{"compound": "amorphous (Sc₂O₃)₀.₅₉(La₂O₃)₀.₄₁", "method": "ML-r²SCAN+rVV10", "remark": "a learned potential made the glass", "energy of formation from the elements [eV atom⁻¹]": -3.76}
{"compound": "amorphous (ZrO₂)₀.₅₉₄(Ta₂O₅)₀.₂₁₂(ZnO)₀.₁₉₄", "method": "ML-r²SCAN+rVV10", "remark": "a learned potential made the glass", "energy of formation from the elements [eV atom⁻¹]": -3.19}
{"compound": "amorphous Ti₄₅B₄₉O₆ (at.%, mass density 2.314 g cm⁻³)", "method": "ML-r²SCAN+rVV10", "remark": "a learned potential made the glass", "energy of formation from the elements [eV atom⁻¹]": -0.70}
{"compound": "amorphous (SnO₂)₀.₅₈₃(HfO₂)₀.₃₇₅(In₂O₃)₀.₀₄₂", "method": "ML-r²SCAN+rVV10", "remark": "a learned potential made the glass", "energy of formation from the elements [eV atom⁻¹]": -2.45}
{"compound": "amorphous Co71Cu13B9Mo7", "method": "ML-r2SCAN", "remark": "a learned potential made the glass", "energy of formation from the elements [eV atom⁻¹]": 0.16}
{"compound": "amorphous Si₃₇As₃₅Sb₂₈ (at.%)", "method": "ML-r²SCAN+rVV10", "remark": "a learned potential made the glass", "energy of formation from the elements [eV atom⁻¹]": 0.10}
{"compound": "amorphous Se60Al40 oxide", "method": "ML-r²SCAN+rVV10", "remark": "a learned potential made the glass", "energy of formation from the elements [eV atom⁻¹]": -1.82}
{"compound": "amorphous Ti41Hf32Sc27 oxide", "method": "ML-r²SCAN+rVV10", "remark": "a learned potential made the glass", "energy of formation from the elements [eV atom⁻¹]": -3.59}